Machine-learning estimates, not calculations

Task: estimate the surrogate r2SCAN result for Cr atom at an interstitial site with charge +1 in CdTe (zinc-blende).
Answer: diffusion barrier 0.48 eV